Estimated by a model fitted to DFT

- tetragonal Ti<sub>4</sub>O<sub>5</sub>(001)/cubic Nb(100) junction: ML-r2SCAN+rVV10 work of separation 3.03 J/m²
- Fm-3m CeO2(111) on Pmn21 Ag3AsS4(010): ML-r2SCAN+rVV10 work of separation 0.57 J/m²
- orthorhombic Mo<sub>2</sub>C(010)/tetragonal CoSn<sub>2</sub>(100) junction: ML-r2SCAN+rVV10 work of separation 2.67 J/m²
- Pm-3m TiTc(100) on Pm-3m YMg(110): ML-r2SCAN+rVV10 work of separation 3.57 J/m²